These calculated values have been blurred a little, so none is exact

According to approximate HSE06, vanadium at the Si position complexed with Si on the C site in 4H-silicon carbide has a transition level below conduction band (+1/0) of 1.71 eV. At the approximate HSE06 level, the Nb-on-Hf substitution as a nearest neighbour of substitutional C on the O site in baddeleyite-type HfO2 shows an energy of the -2/-3 transition below the conduction band bottom of 0.45 eV. According to approximate HSE06, a single C vacancy next to As on the C sublattice in diamond has a transition level below conduction band (+1/0) of 5 eV. According to approximate HSE06, a V_Ge vacancy in alpha-quartz GeO2 (space group P3121) (remark: v_Ge can rearrange into a lower defect) has a transition level below conduction band (0/-2) of 2.1 eV. At the approximate HSE06 level, Hf on Zr's site next to N on O's site in monoclinic ZrO2 shows a transition level below conduction band (+4/+2) of 3.62 eV. At the approximate HSE06 level, a single O vacancy immediately neighbouring the V_Mg defect in MgO (space group Fm-3m) shows a transition level below conduction band (0/-1) of 2.54 eV. At the approximate HSE06 level, N on O's site in α-Al2O3 shows an energy of the +3/+2 transition below the conduction band bottom of 7.22 eV. At the approximate HSE06 level, a vacancy of W next to a vacancy of W in 2H-WS2 (space group P63/mmc) (remark: v_W–v_W(-2) may not be converged; the host may rearrange around v_W–v_W(-1)) shows a -1/-2 transition level relative to the CBM (downward) of 1.28 eV.